A fitted model's guesses for real and hypothetical materials (not simulated directly):

- CdS(112̄0) (P6₃mc) on a Sr₂NI(0001) (R3̄m) substrate: ML-r2SCAN+rVV10 with HSE06 band edges ΔEv (film relative to the substrate) -0.53 eV
- TiB(101) (Pnma) on MoS₂(0001) (R3m): ML-r2SCAN+rVV10 with HSE06 band edges (remark: this method failed a lab check) n-SBH 0.59 eV
- Th3Se4S2 (Pnma): ML-DFT (r2SCAN) electronic part of the relative permittivity at the r²SCAN level 9.4
- Pd(111)/Al₂O₃(100) (β-gallia type) interface: ML-r2SCAN+rVV10 (remark: this method failed a lab check) work of separation (WoS) 0.78 J m-2
- amorphous Si₀.₅Y₀.₃₁Sr₀.₁₉O₀.₉₁₆N₀.₄₉₃: an ML model of a learned potential volumetric mass density 3.95 g/cc
- RbAg5Se3 (P4/nbm): ML-r2SCAN+rVV10 CBM effective mass 0.189 mₑ
- tungsten(III) oxide(021) surface (Pbcn, no. 60): ML-DFT (r2SCAN) IP 4.37 eV
- BaPdGa₁₁ (P1̄, no. 2): ML-DFT (r2SCAN) ħω_p 4.95 eV
- Y₂MgCd₃As₂Se₄ (Cm, no. 8), Y vacancy defect (Vac_Y), in the growth regime where the defect forms most readily: ML-r2SCAN+rVV10 with HSE06 band edges (remark: further charges may be stable) midgap formation energy 1.95 eV
- CsNa2Zr2TlF12 (P-31c): ML-DFT (r2SCAN) ε(0) 8.1
- Pd₈Te (I4/mmm, no. 139): ML-r2SCAN+rVV10, quasi-harmonic to first order mean linear thermal expansion coefficient at 300 K from r2SCAN 12.9 ×10⁻⁶ K⁻¹
- Ta2AlC on SiGe(110): ML-r2SCAN with HSE06 band edges (remark: this method failed a lab check) n-SBH 0.46 eV
- RbSmS₂(101̄1) surface (R3̄m, no. 166), from the bulk band edges: ML-r2SCAN+rVV10 (remark: 4f levels left out) IP 4.58 eV
- Zn₀.₆₈₇₅Hg₀.₃₁₂₅S/ZnSe heterojunction grown on InP(001): ML-HSE06 + spin-orbit coupling (remark: this method failed a lab check) ΔEc (second layer relative to the first layer) 0.57 eV
- Hg0.625Cd0.375Te/ZnTe on InP(001): ML-HSE06 + spin-orbit coupling (remark: this method failed a lab check) ΔEv (first layer relative to the second layer) 0.51 eV
- Fr₂AgCrF₆ (Fm3̄m, no. 225): ML-hybrid DFT (HSE06) predicted E_gap 5.03 eV
- In(101)/monolayer MoSe₂ contact: ML-r2SCAN+rVV10 work of adhesion W_adh for rigid separation 0.44 J m-2
- TlIn₂SbTeS₆ (P2, no. 3): ML-r2SCAN+rVV10 CBM effective mass 0.49 mₑ
- K₂NiSn₃O₈ (R3̄m, no. 166), neutral O vacancy defect (Vac_O), in the oxygen-rich limit: ML-r2SCAN+U defect formation energy 4.43 eV
- amorphous 36.1Y₂O₃·43.5BaO·20.4HfO₂: ML-r2SCAN+rVV10 (remark: a learned potential made the glass) volumetric mass density 5.75 g/cc
- Mg₅Ga₆O₁₄ (Cmc2₁, no. 36): ML-DFT (r2SCAN) CBM effective mass 0.34 mₑ
- α-calcium silicon nitride, Si-on-N antisite (Si_N): ML-r2SCAN with HSE06 band edges (remark: further charges may be stable) (0/-1) defect level above the top of the valence band 2.30 eV
- Mg₀.₇₅Cd₀.₂₅S/AlAs heterojunction grown on GaAs(001): ML-HSE06 + spin-orbit coupling (remark: this method failed a lab check) ΔEc (second layer relative to the first layer) 0.16 eV
- Ti5Ge3 on Si(001), with segregated As: ML-r2SCAN with HSE06 band edges (remark: this method failed a lab check) n-SBH 0.29 eV